UPuCl6 [R-3] by ML-r²SCAN+U -> electron effective mass in the ab plane 12.5 m_e